Machine-learning estimates, not calculations

Calculations on the Br_O-C_O complex in monoclinic HfO2 with estimated HSE06 (remark: shallow levels aren't counted) yield a thermodynamic charge transition level (+3/+2) from the valence band of 2.58 eV.
Calculations on a germanium-for-beryllium substitution complexed with interstitial vanadium in wurtzite beryllia with ML-HSE06 hybrid DFT (remark: shallow levels aren't counted) yield a (4+/5+) charge transition level above the VBM of 1.4 eV.
Calculations on the 1NN complex of the Y-on-In substitution with the N_O substitutional defect in InGaZnO4 in P2/m (an ordered alloy) with ML-HSE06 (remark: shallow levels aren't counted) yield a position of the +5/+4 level above the VBM of 0.23 eV.
With ML-predicted HSE06, we obtain for the Hf_Ga substitutional defect as a nearest neighbour of a single Cu interstitial in β-Ga2O3 (remark: shallow levels aren't counted) a (+3/+2) level measured from the valence band maximum of 1.44 eV.